Formula; Space group; Method; Result
Y3AuGe3; C2/m; ML-r2SCAN; free-carrier plasma frequency 2.13 eV
(1 0 -2)-oriented MoRh2S2Cl6 surface; P2_1; ML-r²SCAN+rVV10; surface energy γ 0.22 J/m2